ML estimates (not simulated directly):

| Crystal | Functional | Remark | Result |
|---|---|---|---|
| PbTi$_{0.5}$Zr$_{0.5}$O$_{3}$/SrHf$_{0.25}$Zr$_{0.75}$O$_{3}$ interface grown on KTaO$_{3}$(001) | an ML model of a dielectric-dependent hybrid + SOC | this method failed a lab check | conduction-band offset (SrZr$_{0.75}$Hf$_{0.25}$O$_{3}$ minus PbZr$_{0.5}$Ti$_{0.5}$O$_{3}$) 1.47 eV |
| KTaO$_{3}$/SrTi$_{0.5}$Sn$_{0.5}$O$_{3}$ interface grown on Ba$_{0.5}$Sr$_{0.5}$Zr$_{0.25}$Hf$_{0.75}$O$_{3}$(001) | an ML model of a dielectric-dependent hybrid + SOC | this method failed a lab check | conduction-band offset (SrSn$_{0.5}$Ti$_{0.5}$O$_{3}$ minus KTaO$_{3}$) 0.98 eV |